Rough figures, taken from calculations and perturbed at random.

For Ge migration by the vacancy mechanism in BAs (F-43m, zinc-blende, on B's site, paired with a vacancy of B, charge -2), the peak energy of the highest guest-atom jump at the approximate HSE06 level of theory is 1.65 eV.
Evaluating the peak energy of the highest guest-atom jump for F migration by the vacancy mechanism in ZrO2 (P42/nmc, tetragonal, on O's site, paired with a vacancy of O, charge +1) (remark: At the highest saddle the closed shell isn't the lowest electronic state) with approximate r2SCAN gives about 2.05 eV.
Within approximate r2SCAN, the peak energy of the highest guest-atom jump for vacancy-assisted diffusion of substitutional tantalum on titanium sites in rock-salt TiN comes to 4.6 eV.
Based on approximate HSE06, the peak energy of the highest guest-atom jump for vacancy-assisted diffusion of substitutional tungsten on hafnium sites in polar orthorhombic HfO$_2$ (q=-2) is estimated at 2.4 eV.
Evaluating the peak energy of the highest guest-atom jump for Al migration by the vacancy mechanism in TiO2 (P42/mnm, rutile, on Ti's site, paired with a vacancy of Ti, charge -5) (remark: The guest and the vacancy have formal charges of one sign, so they may repel, and be kept together only by the definition) with approximate r2SCAN gives about 1.67 eV.
With exchange and correlation described by approximate HSE06, the peak energy of the highest guest-atom jump for vacancy-assisted diffusion of substitutional chlorine on oxygen sites in wurtzite BeO (q=+1) (remark: At the highest saddle the closed shell isn't the lowest electronic state) is 4.65 eV.
For a system consisting of vacancy-assisted diffusion of substitutional sulfur on oxygen sites in rutile TiO$_2$ (q=+2), the approximate HSE06 peak energy of the highest guest-atom jump is about 0.46 eV.
With approximate HSE06, the peak energy of the highest guest-atom jump for vacancy-assisted diffusion of substitutional nitrogen on silicon sites in diamond-cubic Si (q=0, unpaired electrons: 1) (remark: The program warned of excitonic_instability at the lowest form or on the highest hop, so an electronic state may not be the lowest) is about 3.54 eV.
With the approximate HSE06 functional, the peak energy of the highest guest-atom jump for vacancy-assisted diffusion of substitutional germanium on gallium sites in zinc-blende GaP (q=-2) works out to about 1.85 eV.
This section concerns vacancy-assisted diffusion of substitutional chlorine on oxygen sites in anatase TiO$_2$ (q=+3) (remark: The r2SCAN search in 96 sites also met a path whose top is at only about 1.5 eV), whose peak energy of the highest guest-atom jump in approximate r2SCAN is 1.7 eV.
If you need the peak energy of the highest guest-atom jump for vacancy-assisted diffusion of substitutional beryllium on aluminum sites in wurtzite AlN (q=-4) (remark: The guest and the vacancy have formal charges of one sign, so they may repel, and be kept together only by the definition), approximate HSE06 gives about 1.55 eV.
The peak energy of the highest guest-atom jump obtained with approximate HSE06 for Ta migration by the vacancy mechanism in HfO2 (Pca21, polar orthorhombic, on Hf's site, paired with a vacancy of Hf, charge -3) is about 2.23 eV.
Result for vacancy-assisted diffusion of substitutional copper on magnesium sites in rock-salt MgO (q=-2, unpaired electrons: 1) (remark: The lowest form has the vacancy as far from the guest as the definition allows, so they may repel, and be kept together only by the definition), approximate r2SCAN level, peak energy of the highest guest-atom jump: 1.28 eV.
